However they are worded, all statements below give machine-learned estimates of the named method's results, not calculations or measurements. Some random noise has been added.

Note that the ML-r2SCAN+rVV10 relaxed work of separation (cost per unit area of detaching the film, with the impurity on the more favourable face) for the Pt(001)/α-cristobalite-type SiO2(101) boundary decorated with Mg impurities at 8.2e14 cm⁻² (remark: this method failed a lab check: a work of adhesion's change between two substrates) is 0.9 J/m2.
In this work, the separation energy per unit area (after relaxation, impurity kept on the side that minimizes the energy) for V(110) on La2SiO5(-101) (X1 oxyorthosilicate structure) with F at a coverage of 0.83 ML trapped beneath the film (remark: this method failed a lab check: a work of adhesion's change between two substrates) at the ML-r2SCAN+rVV10 level is 0.56 J/m².
In the case of Ag(111) on HfSi(111) (FeB structure) with 4.1 atoms/nm² of C between them (remark: not checked against measurements), the relaxed separation energy per unit area from ML-r2SCAN is 1.6 J/m².
The relaxed work of separation obtained with ML-r2SCAN for CuZn(110) on Sr2TiO4(001) (K2NiF4 structure) with H at 4.4 atoms per nm² trapped beneath the film (remark: not checked against measurements) is about 0.6 J/m2.
Property: interfacial work of separation; system: Ag(111) on C-ended tungsten carbide-type WC(0001) with 0.43 ML of N between them (remark: not checked against measurements); ML-r2SCAN value: 1.24 J/m2.
